# Estimates from a network trained on simulations (not calculations)

Crystal & Space group & Functional & Bulk modulus divided by modulus of rigidity \\
\hline
In16SiSb2Ir3C2 & R-3m & ML-DFT-r2SCAN & 2.42 \\